According to ML-DD-r2SCANH with spin-orbit coupling, MoN6Zr3 in No. 206 has an excess of the least direct gap over the band gap by DD-r2SCANH of 0.031 eV. At the ML-DD-r2SCANH with spin-orbit coupling level, Al3Be3BiIn2Te12 in No. 82 shows an excess of the least direct gap over the band gap by DD-r2SCANH of 0.155 eV. According to ML-DD-r2SCANH with spin-orbit coupling, TlIn3S3(SH)5F in Pmn21 has an excess of the least direct gap over the band gap by DD-r2SCANH of 0.007 eV. At the ML-DD-r2SCANH with spin-orbit coupling level, PbTiO4 in Cmmm shows an excess of the least direct gap over the band gap by DD-r2SCANH of 0.008 eV. At the ML-DD-r2SCANH with spin-orbit coupling level, Al2CuO4 in No. 227 shows an excess of the least direct gap over the band gap by DD-r2SCANH of 0.035 eV. According to ML-DD-r2SCANH with spin-orbit coupling, CdBe3In4Ge4N12 in P1 has an excess of the least direct gap over the band gap by DD-r2SCANH of 0.004 eV. At the ML-DD-r2SCANH with spin-orbit coupling level, TlTbTe2 in R-3m (remark: 4f levels left out) shows an excess of the least direct gap over the band gap by DD-r2SCANH of 0.909 eV. At the ML-DD-r2SCANH with spin-orbit coupling level, CaGeLa2O6 in No. 14 shows an excess of the least direct gap over the band gap by DD-r2SCANH of 0.110 eV. At the ML-DD-r2SCANH with spin-orbit coupling level, B2Mo3Se9 in No. 189 shows an excess of the least direct gap over the band gap by DD-r2SCANH of 0.089 eV. According to ML-DD-r2SCANH with spin-orbit coupling, CCaCrN3 in No. 173 has an excess of the least direct gap over the band gap by DD-r2SCANH of 0.097 eV. At the ML-DD-r2SCANH with spin-orbit coupling level, Cs2NiS4Ta in No. 70 shows an excess of the least direct gap over the band gap by DD-r2SCANH of 0.033 eV. According to ML-DD-r2SCANH with spin-orbit coupling, Cs3Ga9O2S13 in P-6 has an excess of the least direct gap over the band gap by DD-r2SCANH of 0.000 eV. According to ML-DD-r2SCANH with spin-orbit coupling, Al16Br11Cu2HfI19P8 in No. 1 has an excess of the least direct gap over the band gap by DD-r2SCANH of 0.002 eV. According to ML-DD-r2SCANH with spin-orbit coupling, Mg4HgS5 in Cmc21 has an excess of the least direct gap over the band gap by DD-r2SCANH of 0.000 eV. At the ML-DD-r2SCANH with spin-orbit coupling level, MgZrO3 in R3c shows an excess of the least direct gap over the band gap by DD-r2SCANH of 0.032 eV. At the ML-DD-r2SCANH level, CdPRaS2Sm in No. 62 (remark: 4f levels left out) shows an excess of the least direct gap over the band gap by DD-r2SCANH of 0.006 eV. According to ML-DD-r2SCANH with spin-orbit coupling, CrO3 in No. 129 has an excess of the least direct gap over the band gap by DD-r2SCANH of 0.019 eV. According to ML-DD-r2SCANH with spin-orbit coupling, CuLaSTe in No. 129 has an excess of the least direct gap over the band gap by DD-r2SCANH of 0.000 eV. According to ML-DD-r2SCANH with spin-orbit coupling, Na2O12Te4W in No. 15 has an excess of the least direct gap over the band gap by DD-r2SCANH of 0.042 eV. At the ML-DD-r2SCANH with spin-orbit coupling level, OPdSe in No. 5 shows an excess of the least direct gap over the band gap by DD-r2SCANH of 0.423 eV. According to ML-DD-r2SCANH with spin-orbit coupling, AlAuP4Si2 in No. 39 has an excess of the least direct gap over the band gap by DD-r2SCANH of 0.051 eV. According to ML-DD-r2SCANH with spin-orbit coupling, Ag2BaS4Sn in No. 22 has an excess of the least direct gap over the band gap by DD-r2SCANH of 0.360 eV. According to ML-DD-r2SCANH with spin-orbit coupling, La2Mg3N4 in No. 166 has an excess of the least direct gap over the band gap by DD-r2SCANH of 0.232 eV. According to ML-DD-r2SCANH with spin-orbit coupling, ordered In0.75Ga0.25P in No. 215 has an excess of the least direct gap over the band gap by DD-r2SCANH of 0.003 eV.